Estimates, from a fitted model

For each compound: ML-estimated bandgap [eV]; ML-estimated thermal conductivity [W/mK]; ML-estimated static dielectric constant; ML-estimated melting point [kelvins]
Si₂AgO₆ is 2.02 9.4 6.0 960
NaFe(SeO₃)₂ is 2.57 2.39 10.5 920
Li₂Ga₀.₄In₁.₆SiS₆ is 3.64 1.93 8.5 1176
LiCuBO3 is 2.56 5.2 7.3 1261
cesium europium iodide Cs₄EuI₆ (R-3c) is 3.18 0.59 5.8 920
Si₃Fe₂ is 0.57 10.6 41.4 1550
Ca0.9Ba0.1NbNO2 is 2.19 2.79 49.5 1834
NaSi2P3 is 1.98 8.2 12.4 1273
Al0.8In0.2As (F-43m) is 2.14 13.3 10.9 1601
Ba5CoSb3O8F5 is 2.40 1.15 13.6 1307
EuAu₂ClO₄ is 1.62 3.30 10.5 1201
Er0.06Tb0.94YbO3 is 4.15 3.05 20.2 2553
Ag₃NO₄ is 2.20 1.03 9.2 684
potassium thallium zirconium selenide K₂.₄Tl₁.₆Zr₃Se₁₅ is 1.54 0.69 18.0 992
Ce3Sb4Pt3 (I-43d) is 0.17 1.76 28.8 1774
silver tin telluride Ag₂SnTe₃ is 0.23 0.57 15.0 830
Sr2YGaTe5 is 1.16 0.75 15.0 1355
Eu₂Sn₀.₉₆Ge₀.₀₄S₄ is 1.76 1.18 13.1 1458
calcium neodymium palladium oxide Ca₅Nd₆Pd₃O₂₀ is 1.92 2.01 16.8 2044
FeO8W3Zn is 1.24 3.96 14.7 1590
strontium calcium osmium oxide Sr₀.₁Ca₁.₉Os₂O₇ is 0.18 3.81 24.3 1772
LiSmO₀.₁S₁.₉ is 3.05 1.79 17.7 1703
Sr₃Bi₁.₀₀₇Fe₀.₀₅₃N₀.₉₇O₀.₀₅ is 0.84 1.35 24.8 1644
Sr₃SiP₆IF₃₉ is 8.13 0.97 4.26 456